Predictions of a model fitted to DFT for known or invented materials:

| Crystal | Functional | Unrelaxed separation energy per unit area [J m⁻²] |
|---|---|---|
| monolayer GaTe on Ti2CCl2 | ML-r2SCAN+rVV10 | 0.2 |
| monolayer antimonene on Pt3Sn(111) | ML-r2SCAN+rVV10 | 1.7 |
| 1L molybdenum ditelluride supported on gallium(010) | ML-r2SCAN+rVV10 | 0.6 |
| monolayer InSe on HfN(100) | ML-r2SCAN+rVV10 | 2.2 |
| 1L gallium selenide supported on ruthenium(11$\bar{2}$0) | ML-r2SCAN+rVV10 | 1.6 |
| 1L antimonene supported on zirconium nitride (100) | ML-r2SCAN+rVV10 | 1.4 |
| 1L α-In$_{2}$Se$_{3}$ (tetrahedral indium down) supported on iron(110) | ML-r2SCAN+rVV10 | 3.8 |
| 1L tin monoxide supported on nickel disilicide (110) | ML-r2SCAN+rVV10 | 0.9 |
| 1L platinum disulfide supported on niobium carbide (100) | ML-r2SCAN+rVV10 | 1.1 |
| monolayer h-BN on Td-WTe2 | ML-r2SCAN+rVV10 | 0.2 |
| 1L MoSi$_{2}$N$_{4}$ supported on palladium ditelluride | ML-r2SCAN+rVV10 | 0.3 |
| 1L h-BN supported on PtTe | ML-r2SCAN+rVV10 | 0.3 |
| 1L gallium telluride supported on silver(110) | ML-r2SCAN+rVV10 | 0.6 |
| monolayer α-In2Se3 (tetrahedral In down) on Ti(11-20) | ML-r2SCAN+rVV10 | 6.4 |
| 1L molybdenum disulfide supported on hafnium(0001) | ML-r2SCAN+rVV10 | 3.2 |
| 1L zirconium trisulfide supported on tantalum diselenide | ML-r2SCAN+rVV10 | 0.3 |
| 1L platinum diselenide supported on cadmium(10$\bar{1}$0) | ML-r2SCAN+rVV10 | 0.5 |
| 1L platinum ditelluride supported on nickel(100) | ML-r2SCAN+rVV10 | 1.9 |
| 1L tin selenide supported on arsenic(01$\bar{1}$2) | ML-r2SCAN+rVV10 | 0.4 |
| 1L palladium disulfide supported on PtTe | ML-r2SCAN+rVV10 | 0.3 |
| 1L molybdenum diselenide supported on silver(110) | ML-r2SCAN+rVV10 | 0.8 |
| monolayer SnS on Cu(111) | ML-r2SCAN+rVV10 | 1.0 |
| 1L WSSe (S side down) supported on magnesium(10$\bar{1}$0) | ML-r2SCAN+rVV10 | 0.6 |
| 1L MoSi$_{2}$N$_{4}$ supported on palladium(100) | ML-r2SCAN+rVV10 | 0.7 |
| monolayer WS2 on NbS2 | ML-r2SCAN+rVV10 | 0.3 |
| 1L MoSSe (Se side down) supported on molybdenum(110) | ML-r2SCAN+rVV10 | 1.6 |
| 1L lead iodide supported on tungsten(100) | ML-r2SCAN+rVV10 | 2.6 |
| monolayer SnSe on Au(100) | ML-r2SCAN+rVV10 | 1.0 |
| 1L bismuth oxybromide supported on copper(110) | ML-r2SCAN+rVV10 | 0.5 |
| 1L phosphorene supported on bismuth(0001) | ML-r2SCAN+rVV10 | 0.4 |
| 1L WSSe (S side down) supported on zinc(10$\bar{1}$0) | ML-r2SCAN+rVV10 | 0.4 |
| 1L tin selenide supported on HfSiS | ML-r2SCAN+rVV10 | 0.4 |